ordered Sr1.5Ca1.5Nb3V2Cu3Ge6 (#115)
functional: ML-r2SCAN meta-GGA
Drude plasma frequency: 1.82 eV

interface of InAs with In0.5Ga0.5As (substrate: GaAs(001))
functional: ML-HSE06 + spin-orbit coupling
remark: this method failed a lab check
conduction band offset (In0.5Ga0.5As relative to InAs): 0.26 eV